Task: estimate the ML-r²SCAN+rVV10 result for FPtBi (P3̄m1, No. 164).
Answer: lightness in the CIE L*a*b* color space 74.0

Q: What does ML-DFT-r2SCAN give for ZnMnInS₄ (Imma, No. 74)?
A: The lightness in the CIE L*a*b* color space is 51.6.